These calculated values have been blurred a little, so none is exact.

Applied to diffusion of Ge-site Nb via Ge vacancies in rutile GeO2 (P4_2/mnm, tetragonal, charge state -3), approximate DFT-r2SCAN gives the migration barrier (along [0 0 1]) as 4.34 eV.
At the approximate DFT-HSE06 level, the transition level below conduction band (+1/0) for a pair made of a B-on-N antisite defect and Be replacing B in h-BN (remark: B_N–Be_B(+1) may not be converged) is about 3.73 eV.
Method: approximate DFT-HSE06; property: metastable transition level above valence band (+1/0); structure: S on O's site next to Zr on Hf's site in monoclinic HfO2 (P21/c); value: about 1.60 eV.
According to approximate DFT-HSE06, the binding energy (positive if they attract) (Fermi level at mid-gap) for a pair made of Hf replacing Zr and Ti replacing Zr in monoclinic ZrO2 equals -0.14 eV.
The value we adopt for the approximate DFT-r2SCAN migration barrier (along [0 1 0]) of Ge migration by the interstitial mechanism in Al2O3 (C2/m, θ-phase, charge 0) is 0.5 eV.
As for Mg migration by the vacancy mechanism in Mo (Im-3m, bcc, on Mo's site, paired with a vacancy of Mo), the vacancy formation energy with approximate DFT-r2SCAN comes out at 3.07 eV.
Approximate DFT-r2SCAN predicts the binding energy (positive if they attract) (B_Ga(0) + Si_Ga(+1) → B_Ga–Si_Ga(+1)) for B on Ga's site next to Si on Ga's site in zinc-blende GaAs (F-43m) to be -0.34 eV.
For reference, the approximate DFT-r2SCAN migration barrier (in all three dimensions) for Sb migration by the interstitial mechanism in CdTe (F-43m, zinc-blende, charge +1) (remark: The search reached its limit of time before it had tried every likely hop, so a lower path is likelier than usual) is 0.28 eV.
For S for Si in the film (site 12, with 4 Ti and 4 Si as neighbours) at a contact of amorphous Ti0.33Si0.67 on Si, sample 1, the segregation energy from the bulk at the approximate HSE06 with spin–orbit coupling level of theory is about -2.24 eV.
With exchange and correlation described by approximate dielectric-dependent hybrid with spin–orbit coupling, the hole barrier from the first layer into the second for PbZr0.25Sn0.75O3/YInO3 on PbZr0.25Sn0.75O3(001) is about 0.4 eV.
Within the approximate DFT-r2SCAN approximation, the segregation energy (from the interior of AlN) for substitutional C on the N site at the AlN/GaN(0001) interface (2.85×10¹⁴ per cm²) takes the value -1.25 eV.
Approximate DFT-r2SCAN | Co in the Ni matrix (T = 400 K) | segregation energy at the deepest site | about 0.1 eV
Note that the approximate r²SCAN+rVV10 with HSE06 band edges electron barrier from the lower sheet into the upper for CF on ZrNI is about 0.6 eV.
Note that the approximate r²SCAN+rVV10 with HSE06 band edges hole barrier from the lower sheet into the upper for monolayer ZrS3 stacked on monolayer phosphorene (remark: this method failed a lab check: barrier for holes) is about 1.44 eV.
Question: For Zr interstitial migration in CdTe (cadmium telluride) (charge state +4), what is the migration barrier (in all three dimensions) in approximate DFT-HSE06? Answer: about 1.79 eV.
For B interstitial migration in polar orthorhombic HfO2 (Pca2_1, orthorhombic, charge state +3), approximate DFT-r2SCAN gives the upper bound on the migration barrier (within the (0 1 0) plane) as about 1.1 eV.
Question: For Zn on Sn's site next to Zn on Sn's site in rutile SnO2 (P42/mnm) (remark: the host may rearrange around Zn_Sn–Zn_Sn(-2)), what is the transition level below conduction band (-2/-3) in approximate DFT-HSE06? Answer: about 0.35 eV.
